Estimates for ideal, clean interfaces

P6/mmm SrPd5(10-10) on P6/mmm LaZn5(11-21) | estimated r2SCAN+rVV10 | work of separation W_sep: 3.79 J/m^2
R-3c InF3(10-14) on I41/a CaMoO4(001) | estimated r2SCAN+rVV10 | work of separation W_sep: 1.19 J/m^2
hexagonal BN(0001) on a BaZrO3(100) substrate | estimated r2SCAN+rVV10 | work of separation W_sep: 0.52 J/m^2
Pnma HfSi(210) on Pmmn Cu3Al(001) | estimated r2SCAN+rVV10 | work of separation W_sep: 2.59 J/m^2
Ni2Ge(001) on a Fe4N(100) substrate | estimated r2SCAN+rVV10 | work of separation W_sep: 4.37 J/m^2
Mg(10-11) on a ZrAl3(001) substrate | estimated r2SCAN+rVV10 | work of separation W_sep: 1.94 J/m^2
Ca(110) on a MnAl(201) substrate | estimated r2SCAN+rVV10 | work of separation W_sep: 1.95 J/m^2
ZrRh3(111) on a NaBiO3(0001) substrate | estimated r2SCAN+rVV10 (remark: this method failed a lab check: work of separation) | work of separation W_sep: 4.32 J/m^2
P6/mmm YCu5(10-10) on R-3c InF3(10-14) | estimated r2SCAN+rVV10 (remark: this method failed a lab check: work of separation) | work of separation W_sep: 3.53 J/m^2
BaSe(100) on a CuBS2(110) substrate | estimated r2SCAN+rVV10 | work of separation W_sep: 0.47 J/m^2
Pnma TiB(101) on I41/amd WB(001) | estimated r2SCAN+rVV10 | work of separation W_sep: 4.55 J/m^2
ZrSi(010) on a PdHg(110) substrate | estimated r2SCAN+rVV10 | work of separation W_sep: 2.2 J/m^2
I4/mmm Ba2ZrS4(001) on P-4m2 HgCdTe2(100) [zincblende (110)] | estimated r2SCAN+rVV10 | work of separation W_sep: 0.35 J/m^2
TiPtGe(100) on a BaO2(001) substrate | estimated r2SCAN+rVV10 | work of separation W_sep: 0.94 J/m^2
NaN3(01-12) on a Mg3BN3(10-12) substrate | estimated r2SCAN+rVV10 | work of separation W_sep: 0.68 J/m^2
Sc5Si3(10-10) on a Ca(110) substrate | estimated r2SCAN+rVV10 | work of separation W_sep: 1.55 J/m^2
Fd-3m LaMg2(111) on P63/mmc Ti2GaC(0001) | estimated r2SCAN+rVV10 | work of separation W_sep: 2.92 J/m^2
LuPd(110) on a LaMg3(110) substrate | estimated r2SCAN+rVV10 | work of separation W_sep: 1.91 J/m^2
P4132 Mo3Al2C(110) on I4/mmm CaO2(001) | estimated r2SCAN+rVV10 (remark: this method failed a lab check: work of separation) | work of separation W_sep: 6.36 J/m^2
P63/mmc Pt2B(0001) on Fm-3m LiI(100) | estimated r2SCAN+rVV10 (remark: this method failed a lab check: work of separation) | work of separation W_sep: 0.84 J/m^2
P42/mnm IrO2(100) on Pa-3 SrN2O6(110) | estimated r2SCAN+rVV10 (remark: this method failed a lab check: work of separation) | work of separation W_sep: 1.1 J/m^2
Ti2AlC(0001) on a WSi2(110) substrate | estimated r2SCAN+rVV10 | work of separation W_sep: 4.96 J/m^2
TiSi(210) on a MnF2(100) substrate | estimated r2SCAN+rVV10 (remark: this method failed a lab check: work of separation) | work of separation W_sep: 1.06 J/m^2
P-6m2 WC(10-10) on Cmcm CaAg(111) | estimated r2SCAN+rVV10 | work of separation W_sep: 2.53 J/m^2